Output of a DFT surrogate for possibly hypothetical materials (not simulated directly).

| crystal | symmetry | functional | energy of formation [eV/atom] |
|---|---|---|---|
| VMoCo₆ | Pmm2 | ML-r²SCAN | 0.04 |
| KLiSn2Te3 | P63mc | ML-r²SCANh | -0.70 |